About these data: all values are estimated by a machine-learned model of the named method and are neither calculated nor measured. Some random noise has been added.

The value we adopt for the ML-estimated r2SCAN work of separation after relaxation of Ru(0001) bonded to C-ended W2C(110) (ζ-Fe2N structure) with 1.0e15 atoms/cm² of N in between (remark: not checked against measurements) is 2.1 J/m².
Within ML-estimated r2SCAN, the relaxed adhesion energy (work per area to split the interface, minimized over which surface keeps the impurity) for the CuPd(110)-on-Sr-ended cubic perovskite-type SrVO3(001) interface carrying a sheet density of 1.2e15 Cl atoms per cm² (remark: not checked against measurements) comes to 1.1 J/m².
In this work, the relaxed separation work (lower of the values for leaving the impurity on the film or on the substrate) for an overlayer of Cu(111) on La2SiO5(100) (X1 oxyorthosilicate structure) with B at a coverage of 0.17 ML at the buried interface (remark: not checked against measurements) at the ML-estimated r2SCAN level is 1.1 J/m².
The entry for a film of TiAl(101) on delafossite-type PtCoO2(01-12) with 0.80 ML of H at the interface (remark: not checked against measurements) records the ML-estimated r2SCAN relaxed work of separation as about 1.6 J/m².
In the ML-estimated r2SCAN+rVV10 description of the W(110)/Ti-ended Ti5Si3(0001) (Mn5Si3 structure) stack with 6.3e14 B atoms per square centimetre between the layers (remark: this method has passed no lab check, and failed one on pairs that react), the relaxed work of separation (cost per unit area of detaching the film, with the impurity on the more favourable face) is 5.2 J/m².
The predicted interfacial work of separation for a layer of Fe(110) on a substrate of Sn-ended 211 MAX-type Zr2SnC(0001) with F at 0.33 monolayer coverage sandwiched between them (remark: not checked against measurements), using ML-estimated r2SCAN, is 1.1 J/m².
Evaluating the relaxed film-substrate work of separation for the Au(001)-on-CrB-type VB(111) interface carrying H at a coverage of 1/3 ML (remark: this method has passed no lab check, and failed one on pairs that react) with ML-estimated r2SCAN+rVV10 gives 2.6 J/m2.
ML-estimated r2SCAN puts the impurity-modified work of separation for Ru(0001)/HfO2(001) (tetragonal zirconia structure) with H at 0.83 monolayer coverage between film and substrate (remark: not checked against measurements) at 0.1 J/m2.
For the work of separation of Ag(001) on ruthenium diboride-type RuB2(110) with 0.81 ML of Cl between them (remark: this method has passed no lab check, and failed one on pairs that react), ML-estimated r2SCAN+rVV10 yields about 0.93 J/m².
In ML-estimated r2SCAN+rVV10, the relaxed work of separation (impurity left on the energetically preferred surface) associated with CuAu(101) bonded to CrB-type TaB(111) with F at 12.9 atoms per nm² in between (remark: this method has passed no lab check, and failed one on pairs that react) is 0.7 J/m2.
Modelling an interface holding 0.40 ML of S between V(110) and rock salt-type HfC(110) (remark: this method has passed no lab check, and failed one on pairs that react) with ML-estimated r2SCAN+rVV10, one finds that the relaxed interfacial work of separation is 3.0 J/m2.
Within ML-estimated r2SCAN+rVV10, the relaxed separation energy per unit area for Al(111) in contact with B-ended aluminium diboride-type ZrB2(0001) across an interface containing O at a dose of 9.9e14 cm^-2 (remark: this method has passed no lab check, and failed one on pairs that react) comes to about 3.01 J/m2.
ML-estimated r2SCAN+rVV10 film-substrate work of separation (including relaxation, with the impurity remaining on the surface where it is more stable) for the Ru(0001)/rutile-type OsO2(110) interface after the addition of H at a dose of 1.2e15 cm^-2 (remark: this method has passed no lab check, and failed one on pairs that react): 1.8 J/m².
The value we adopt for the ML-estimated r2SCAN+rVV10 work of separation of the Mo(110)/Hf-ended SrHfO3(101) (orthorhombic perovskite structure) interface with C at a coverage of 0.78 ML (remark: this method failed a lab check: a work of adhesion's change between two substrates) is 1.46 J/m2.
Estimated work of adhesion (energy per area to part the interface into relaxed surfaces, leaving the impurity where the energy is lower) for Nb(110) bonded to La2O3(0001) (A-type sesquioxide structure) with P at a coverage of 0.42 ML in between (remark: this method failed a lab check: a work of adhesion's change between two substrates) (ML-estimated r2SCAN+rVV10): 1.4 J/m2.
The interfacial work of separation obtained with ML-estimated r2SCAN for an interface holding B impurities at 3.3e14 cm⁻² between Pd(111) and WC-ended ζ-Fe2N-type W2C(110) (remark: not checked against measurements) is 3.2 J/m2.
The relaxed work of adhesion for Pb(001)/X2 oxyorthosilicate-type Y2SiO5(001) with B at an areal density of 5.5 nm^-2 between film and substrate (remark: not checked against measurements), according to ML-estimated r2SCAN, is 0.57 J/m2.
